| Formula | Method | Remark | Conduction band discontinuity ΔEc (positive if higher in the second layer) [eV] |
|---|---|---|---|
| junction between GaP₀.₄₃₇₅As₀.₅₆₂₅ and Ga₀.₂₅Al₀.₇₅As grown on InP(001) | ML-HSE06 + SOC | this method failed a lab check | 0.25 |
| junction between Ga₀.₆₈₇₅In₀.₃₁₂₅P and Ga₀.₆₂₅Al₀.₃₇₅As grown on GaAs(001) | ML-HSE06 + SOC | this method failed a lab check | 0.06 |
| junction between In₀.₅₆₂₅Al₀.₀₆₂₅Ga₀.₃₇₅As and AlP₀.₅₆₂₅As₀.₄₃₇₅ grown on GaAs(001) | ML-HSE06 + SOC | this method failed a lab check | 0.23 |
| InAs0.4375P0.5625/InAs on In0.9375Ga0.0625P(110) | ML-HSE06 + SOC | this method failed a lab check | -0.24 |